Machine-learning estimates, not calculations

1. ScB₂(101̄1) on GdGaO₃(100): ML-predicted r²SCAN+rVV10 (remark: this method failed a lab check: work of separation) work of separation (WoS) 2.11 J/m^2
2. Fm-3m Ni(111) on R-3m B(10-11): ML-predicted r²SCAN+rVV10 (remark: this method failed a lab check: work of separation) work of separation (WoS) 4.41 J/m^2
3. Fm-3m Co2MnSi(111) on R-3m NaHF2(01-12): ML-predicted r²SCAN+rVV10 (remark: this method failed a lab check: work of separation) work of separation (WoS) 0.72 J/m^2
4. Li(111) on HfSe₂(0001): ML-predicted r²SCAN+rVV10 (remark: this method failed a lab check: work of separation) work of separation (WoS) 1.26 J/m^2
5. P21/c Ba3P14(010) on P42/mnm SnO2(100): ML-predicted r²SCAN+rVV10 work of separation (WoS) 0.88 J/m^2
6. PdSb₂(100) on KCl(100): ML-predicted r²SCAN+rVV10 (remark: this method failed a lab check: work of separation) work of separation (WoS) 0.21 J/m^2
7. P63/mmc Hf(0001) on I4/mcm Zr2Ni(211): ML-predicted r²SCAN+rVV10 work of separation (WoS) 3.71 J/m^2
8. P4/nmm SrHBr(001) on Cmme Pb2OClF(001): ML-predicted r²SCAN+rVV10 work of separation (WoS) 0.49 J/m^2
9. TaSi₂(0001) on Te₂O₅(101̄): ML-predicted r²SCAN+rVV10 (remark: this method failed a lab check: work of separation) work of separation (WoS) 3.07 J/m^2
10. NbTe₂(201̄) on ScPO₄(110): ML-predicted r²SCAN+rVV10 (remark: this method failed a lab check: work of separation) work of separation (WoS) 0.22 J/m^2
11. C2/m Al2O3(100) on Cmc21 Rb2Se3(010): ML-predicted r²SCAN+rVV10 work of separation (WoS) 0.42 J/m^2
12. PdSb₂(110) on YB₁₂(110): ML-predicted r²SCAN+rVV10 work of separation (WoS) 2.16 J/m^2
13. R-3m RbSmO2(0001) on 6H SiC(0001)B: ML-predicted r²SCAN+rVV10 work of separation (WoS) 0.83 J/m^2
14. CuPd(110) on N-ended Ta2N(0001) (ε-Fe2N structure): ML-predicted r²SCAN+rVV10 (remark: this method has passed no lab check, and failed one on pairs that react) interfacial cleavage energy 2.23 J/m^2
15. LaTe(100) on Na₂HgO₂(001): ML-predicted r²SCAN+rVV10 (remark: this method failed a lab check: work of separation) work of separation (WoS) 1.68 J/m^2
16. ThS₂(100) on LiI(100): ML-predicted r²SCAN+rVV10 work of separation (WoS) 0.37 J/m^2
17. Cmce BaB2Se6(001) on Fd-3m Si(111): ML-predicted r²SCAN+rVV10 work of separation (WoS) 1.21 J/m^2
18. NaLuS₂(101̄4) on cubic PbTiO₃(100): ML-predicted r²SCAN+rVV10 work of separation (WoS) 1.65 J/m^2
19. K₂O(110) on TiO₂(101) [I4₁/amd]: ML-predicted r²SCAN+rVV10 work of separation (WoS) 1.08 J/m^2